Task: estimate the ML-r2SCAN+rVV10 result for TaBaOx glass (Ta:Ba = 90:10) (remark: a learned potential made the glass).
Answer: Young's modulus 84 GPa

Task: estimate the ML-r2SCAN+rVV10 result for trigonal Rb3Sr2CaCl9 in P-3m1.
Answer: mh 3.2 m0

Task: estimate the ML-r2SCAN+rVV10 with HSE06 band edges result for cubic CaS(100) grown on rhombohedral RbTbSe2(0001) (remark: 4f levels left out).
Answer: valence band discontinuity ΔEv (positive if higher in the film) -3.2 eV

Q: What does ML-r2SCAN, from the Fermi surface give for Zn2Cu10Sn3Pd5 in P4/mmm?
A: The average plasma frequency ωp is 5.8 eV.

Q: What does ML-r²SCAN give for a neutral O monovacancy in orthorhombic RbCaNbO4 in P2_12_12_1 (O-rich limit)?
A: The E_f is 5.9 eV.

Q: What does ML-r²SCAN give for tetragonal LaAl2Cd5GaAgGe in I4mm?
A: The shear modulus G is 30 GPa.

Task: estimate the ML-r2SCAN+U result for triclinic Nd8YCr7O24 in P-1.
Answer: mh 6 m0

Task: estimate the ML-r²SCAN result for monoclinic AcZn12Cu2Pt3 in Pm.
Answer: plasma frequency ωp 4.4 eV

Q: What does ML-r2SCAN with HSE06's shift give for TaSiOx glass (Ta:Si = 96:4) (remark: a learned potential made the glass; this method failed a lab check)?
A: The predicted Tauc gap is 4.7 eV.

Q: What does ML-r²SCAN give for Hf3TiCr4C8 in Pna21?
A: The K0 is 246 GPa.

Q: What does ML-r2SCAN+rVV10 with HSE06 band edges give for the hexagonal WC(10-11)/cubic MgSe(100) interface (remark: this method failed a lab check)?
A: The Schottky barrier to the conduction band is 0.4 eV.

Task: estimate the ML-r2SCAN+U result for a (111)-oriented surface of monoclinic Sn2V2O7 in C2/m (from the bulk band edges).
Answer: valence band maximum below the vacuum level 5.6 eV

Task: estimate the ML-r2SCAN+rVV10 result for a (010)-oriented surface of monoclinic KYCu2P2 in Cm.
Answer: work function 3.1 eV

Q: What does ML-r2SCAN with HSE06 band edges give for a substitutional F impurity at the S site in tetragonal GeS2 in I-42d (remark: further charges may be stable)?
A: The donor level (0/+) above Ev is 1.8 eV.

Q: What does ML-r2SCAN+rVV10 with HSE06 band edges give for N on Te's site in BaSc2Te4 in Pnma (in the growth that favours it most) (remark: further charges may be stable)?
A: The formation energy (EF = Eg/2) is 1.6 eV.

Task: estimate the ML-r²SCAN result for triclinic Zn2YO4 in P-1.
Answer: formation enthalpy -2.2 eV per atom